formula	space group	system	theory	remark	result
interface of AgNbO3 with PbZr0.25Ti0.75O3, pseudomorphic on KSbO3(001)	-	-	an ML model of a dielectric-dependent hybrid + SOC	this method failed a lab check	hole barrier from the first layer into the second -0.2 eV
monolayer SnS2 contacted by Cu(100)	-	-	ML-r2SCAN+rVV10	-	unrelaxed work of separation 3.9 J/m²
AlGaN2(0001) covered by Ni3Si	-	-	ML-DFT-r2SCAN	-	interface energy 1.9 J/m²
LuZn2O4 (lutetium zinc oxide)	Pm	-	ML-r2SCAN+U and HSE06	-	static dielectric constant 12
BaZn4CuS2O10	I4/mmm	-	ML-DFT-r2SCAN	-	electron effective mass 4 electron masses
Pm-3m LaB6(111) on P3121 GaAsO4(01-12)	-	-	ML-r2SCAN+rVV10 with HSE06 band edges	this method failed a lab check	electron barrier 0.9 eV
Hf3Rh4Cu	P4/mmm	-	ML-DFT-r2SCAN	-	plasma frequency 4.1 eV
a-SnO2–HfO2–ZnO (85 mol% SnO2, 8 mol% HfO2, 7 mol% ZnO)	-	-	ML-r2SCAN+rVV10	a learned potential made the glass	density 6.8 g/cm³
GaB26As27	C2	As and B on each other's sites, charge: 0	ML-DFT-r2SCAN	-	energy to exchange two nearby atoms 3.1 eV
interface of In0.4375Ga0.5625As0.3125P0.6875 with In0.75Al0.25P, pseudomorphic on GaAs(001)	-	-	ML-HSE06 + SOC	this method failed a lab check	hole barrier from the first layer into the second 0.3 eV
ZnO(0001) covered by LaPd5	-	-	ML-r2SCAN with HSE06 band edges	this method failed a lab check	electron barrier -0.6 eV
Ti3Ni4Ga2 intermetallic	R-3m	-	ML-DFT-r2SCAN	-	bulk modulus 166 GPa